Machine-learning estimates, not calculations

monoclinic CoGe(100) deposited on hexagonal NbN(10-10); ML-r2SCAN+rVV10; interface separation energy: 1.93 J/m^2
R-3m Ba2NF(01-12) on R-3m Bi2Se3(0001); ML-r2SCAN+rVV10; interface separation energy: 0.57 J/m^2
trigonal TiSe2(0001) deposited on orthorhombic Ag3Sn(001); ML-r2SCAN+rVV10; interface separation energy: 0.69 J/m^2
β-silicon nitride-structured Si3N4(0001) with a Tl(0001) overlayer; ML-r2SCAN+rVV10 (remark: this method failed its lab check); work of interfacial separation per unit area: 0.75 J/m^2
Fm-3m HoTe(100) on P4/mmm NbIr(101); ML-r2SCAN+rVV10; interface separation energy: 2.28 J/m^2
tetragonal ThOSe(001) deposited on loellingite FeAs2(101); ML-r2SCAN+rVV10; interface separation energy: 1.13 J/m^2
R3c Ag3AsSe3(11-20) on I4/mmm Sr4As2O(110); ML-r2SCAN+rVV10; interface separation energy: 1.41 J/m^2
hexagonal ScTe(10-13) deposited on cubic CoGa(111); ML-r2SCAN+rVV10; interface separation energy: 3.27 J/m^2